## Ca₃Rh₃Zn in Cmcm, (001) slab
ML-r²SCAN results
surface energy per unit area: 1.12 J/m^2

## Mn₅Ru₆Ga in Cmmm, (010) slab
ML-r²SCAN results
surface energy per unit area: 2.41 J/m^2